{"compound": "amorphous Ge0.9Ti0.1O2 on GaN", "method": "ML-r²SCAN with hybrid band edges", "remark": "a learned potential made the glass; this method failed a lab check", "ΔE_c (Ge0.9Ti0.1O2 minus GaN) [eV]": 1.12}
{"compound": "amorphous B2Ti2O7 on Si", "method": "ML-r²SCAN with hybrid band edges", "remark": "a learned potential made the glass; this method failed a lab check", "ΔE_c (B2Ti2O7 minus Si) [eV]": 0.65}
{"compound": "amorphous TiO2 on Ga2AsSb", "method": "ML-r²SCAN with hybrid band edges", "remark": "a learned potential made the glass; this method failed a lab check", "ΔE_c (TiO2 minus Ga2AsSb) [eV]": 0.97}
{"compound": "SiGe–amorphous Hf0.6Dy0.4O1.8 interface", "method": "ML-r²SCAN with hybrid band edges", "remark": "a learned potential made the glass; this method failed a lab check; 4f levels left out", "ΔE_c (Hf0.6Dy0.4O1.8 minus SiGe) [eV]": 2.12}
{"compound": "GaN–amorphous Y0.7Pr0.3O1.5 interface", "method": "ML-r²SCAN with hybrid band edges", "remark": "a learned potential made the glass; this method failed a lab check; 4f levels left out", "ΔE_c (Y0.7Pr0.3O1.5 minus GaN) [eV]": 1.41}
{"compound": "GaN–amorphous Hf0.6Ta0.4O1.6N0.4 interface", "method": "ML-r²SCAN with hybrid band edges", "remark": "a learned potential made the glass; this method failed a lab check", "ΔE_c (Hf0.6Ta0.4O1.6N0.4 minus GaN) [eV]": 1.01}
{"compound": "GaAs–amorphous Ti0.8La0.2O1.38N0.35 interface", "method": "ML-r²SCAN with hybrid band edges", "remark": "a learned potential made the glass; this method failed a lab check", "ΔE_c (Ti0.8La0.2O1.38N0.35 minus GaAs) [eV]": 0.59}
{"compound": "4H-SiC–amorphous Be2Nb2O7 interface", "method": "ML-r²SCAN with hybrid band edges", "remark": "a learned potential made the glass; this method failed a lab check", "ΔE_c (Be2Nb2O7 minus 4H-SiC) [eV]": -0.04}
{"compound": "amorphous Zr0.9Hf0.1O2 on SiGe", "method": "ML-r²SCAN with hybrid band edges", "remark": "a learned potential made the glass; this method failed a lab check", "ΔE_c (Zr0.9Hf0.1O2 minus SiGe) [eV]": 1.52}
{"compound": "GaN–amorphous La0.6Zn0.4O1.3 interface", "method": "ML-r²SCAN with hybrid band edges", "remark": "a learned potential made the glass; this method failed a lab check", "ΔE_c (La0.6Zn0.4O1.3 minus GaN) [eV]": 0.99}
{"compound": "Si3Ge–amorphous BaCaO2 interface", "method": "ML-r²SCAN with hybrid band edges", "remark": "a learned potential made the glass; this method failed a lab check", "ΔE_c (BaCaO2 minus Si3Ge) [eV]": 1.12}
{"compound": "4H-SiC–amorphous Sc0.8Al0.2O1.5 interface", "method": "ML-r²SCAN with hybrid band edges", "remark": "a learned potential made the glass; this method failed a lab check", "ΔE_c (Sc0.8Al0.2O1.5 minus 4H-SiC) [eV]": 0.80}
{"compound": "4H-SiC–amorphous Ge0.6Dy0.4O1.8 interface", "method": "ML-r²SCAN with hybrid band edges", "remark": "a learned potential made the glass; this method failed a lab check; 4f levels left out", "ΔE_c (Ge0.6Dy0.4O1.8 minus 4H-SiC) [eV]": 0.15}
{"compound": "InGaAs2–amorphous NbO1.52N0.65 interface", "method": "ML-r²SCAN with hybrid band edges", "remark": "a learned potential made the glass; this method failed a lab check", "ΔE_c (Nb1O1.52N0.65 minus InGaAs2) [eV]": 1.02}
{"compound": "monolayer WSe2–amorphous Nb2O5 interface", "method": "ML-r²SCAN with hybrid band edges", "remark": "a learned potential made the glass; this method failed a lab check", "ΔE_c (Nb2O5 minus WSe2) [eV]": -0.52}
{"compound": "amorphous ZrTiO4 on 4H-SiC", "method": "ML-r²SCAN with hybrid band edges", "remark": "a learned potential made the glass; this method failed a lab check", "ΔE_c (ZrTiO4 minus 4H-SiC) [eV]": -0.20}
{"compound": "GaN–amorphous Ge0.8Si0.2O2 interface", "method": "ML-r²SCAN with hybrid band edges", "remark": "a learned potential made the glass; this method failed a lab check", "ΔE_c (Ge0.8Si0.2O2 minus GaN) [eV]": 1.37}
{"compound": "4H-SiC–amorphous Al0.9Sn0.1O1.55 interface", "method": "ML-r²SCAN with hybrid band edges", "remark": "a learned potential made the glass; this method failed a lab check", "ΔE_c (Al0.9Sn0.1O1.55 minus 4H-SiC) [eV]": 0.07}
{"compound": "amorphous Hf1O1.22N0.52 on monolayer MoSe2", "method": "ML-r²SCAN with hybrid band edges", "remark": "a learned potential made the glass; this method failed a lab check", "ΔE_c (Hf1O1.22N0.52 minus MoSe2) [eV]": 1.55}
{"compound": "4H-SiC–amorphous La0.9Ga0.1O0.91N0.39 interface", "method": "ML-r²SCAN with hybrid band edges", "remark": "a learned potential made the glass; this method failed a lab check", "ΔE_c (La0.9Ga0.1O0.91N0.39 minus 4H-SiC) [eV]": -0.33}
{"compound": "4H-SiC–amorphous B2Si2O7 interface", "method": "ML-r²SCAN with hybrid band edges", "remark": "a learned potential made the glass; this method failed a lab check", "ΔE_c (B2Si2O7 minus 4H-SiC) [eV]": 3.59}
{"compound": "InP–amorphous Lu0.6Al0.4O1.5 interface", "method": "ML-r²SCAN with hybrid band edges", "remark": "a learned potential made the glass; this method failed a lab check", "ΔE_c (Lu0.6Al0.4O1.5 minus InP) [eV]": 2.63}
{"compound": "amorphous HfSiO4 on Si", "method": "ML-r²SCAN with hybrid band edges", "remark": "a learned potential made the glass; this method failed a lab check", "ΔE_c (HfSiO4 minus Si) [eV]": 2.01}
{"compound": "amorphous TaYO4 on Ga2AsP", "method": "ML-r²SCAN with hybrid band edges", "remark": "a learned potential made the glass; this method failed a lab check", "ΔE_c (TaYO4 minus Ga2AsP) [eV]": 1.23}
{"compound": "monolayer WS2–amorphous Zr0.7Ca0.3O1.7 interface", "method": "ML-r²SCAN with hybrid band edges", "remark": "a learned potential made the glass; this method failed a lab check", "ΔE_c (Zr0.7Ca0.3O1.7 minus WS2) [eV]": 2.40}
{"compound": "4H-SiC–amorphous P0.7Hf0.3O1.41N0.16 interface", "method": "ML-r²SCAN with hybrid band edges", "remark": "a learned potential made the glass; this method failed a lab check", "ΔE_c (P0.7Hf0.3O1.41N0.16 minus 4H-SiC) [eV]": 2.87}
{"compound": "monolayer MoS2–amorphous Si0.9Ta0.1O1.25N0.53 interface", "method": "ML-r²SCAN with hybrid band edges", "remark": "a learned potential made the glass; this method failed a lab check", "ΔE_c (Si0.9Ta0.1O1.25N0.53 minus MoS2) [eV]": 2.14}
{"compound": "Si3Ge–amorphous Hf0.6Sc0.4O1.8 interface", "method": "ML-r²SCAN with hybrid band edges", "remark": "a learned potential made the glass; this method failed a lab check", "ΔE_c (Hf0.6Sc0.4O1.8 minus Si3Ge) [eV]": 1.84}
{"compound": "amorphous Nb0.9La0.1O2.4 on 4H-SiC", "method": "ML-r²SCAN with hybrid band edges", "remark": "a learned potential made the glass; this method failed a lab check", "ΔE_c (Nb0.9La0.1O2.4 minus 4H-SiC) [eV]": -0.16}
{"compound": "InAlAs2–amorphous Ga2Zn2O5 interface", "method": "ML-r²SCAN with hybrid band edges", "remark": "a learned potential made the glass; this method failed a lab check", "ΔE_c (Ga2Zn2O5 minus InAlAs2) [eV]": -0.42}
{"compound": "Si–amorphous Zr0.7Nb0.3O2.15 interface", "method": "ML-r²SCAN with hybrid band edges", "remark": "a learned potential made the glass; this method failed a lab check", "ΔE_c (Zr0.7Nb0.3O2.15 minus Si) [eV]": 0.57}
{"compound": "amorphous Mg2Y2O5 on 4H-SiC", "method": "ML-r²SCAN with hybrid band edges", "remark": "a learned potential made the glass; this method failed a lab check", "ΔE_c (Mg2Y2O5 minus 4H-SiC) [eV]": 0.01}